Read every value below as a machine-learned estimate of what the stated method would give, not as a calculation or measurement. Some random noise has been added.

The pair binding energy (isolated defects minus complex) for neutral pair from neutral constituents obtained with ML-estimated HSE06 hybrid DFT for the W–C complex (Wᵢ–C_{Si}) in zinc-blende Si₀.₅Ge₀.₅ (atomically ordered alloy) is 0.5 eV.
Here the association energy (energy cost of separating the pair) for neutral pair from neutral constituents for Cl on Si's site next to Ge on Si's site in diamond cubic Si (Fd-3m) is given by ML-estimated HSE06 hybrid DFT as 0.42 eV.
The ML-estimated r2SCAN meta-GGA bulk-to-interface transfer energy (dopant energy at the best interface site minus that in the semiconductor) for an interface between Ni3Ge and Ge(110) containing a substitutional tin atom (remark: an idealized interface) is -0.4 eV.
When the chlorine-sodium pair (Cl(i)–Na(Si)) in Si is treated with ML-estimated HSE06 hybrid DFT, the binding energy of the complex for neutral defects (positive if bound) is 3.2 eV.
In the case of Cu on Sn's site next to interstitial Zr in alpha-SnO (P4/nmm), the association energy (positive = bound) for neutral pair from neutral constituents from ML-estimated HSE06 hybrid DFT is 2.88 eV.
Note that the ML-estimated r2SCAN meta-GGA energy of segregation (dopant at the optimal interface site minus dopant in the semiconductor) for a single zirconium interstitial at an interface site in the VSn2 (relaxed from COD 1528218)/Ge(111) stack (remark: an idealized interface) is -2.2 eV.
For the Cu$_{\mathrm{Al}}$–Fe$_{\mathrm{Al}}$ pair in alpha-Al$_2$O$_3$, ML-estimated HSE06 hybrid DFT gives the complex binding energy (neutral defects, > 0 is attractive) as 0.84 eV.
Based on ML-estimated r2SCAN+rVV10, the relaxed work of separation (cost per unit area of detaching the film, with the impurity on the more favourable face) for the Li(110)-on-TaN-terminated Ta2N(-12-11) interface carrying sulfur at 3.9 atoms per nm² (remark: this method has passed no lab check, and failed one on pairs that react) is estimated at 1.84 J/m2.
